Learned estimates of DFT results for real and hypothetical materials:

We ran ML-r2SCAN+rVV10 on La15Fe2Ni3Sb15As10 in P6_3/mcm (remark: without LO-TO splitting) and found that its ω_max(Γ) is 238 cm^-1.
When BiAlO3 in R-3 is calculated with ML-DFT-r2SCAN (remark: without LO-TO splitting), the ω_max(Γ) is 738 cm^-1.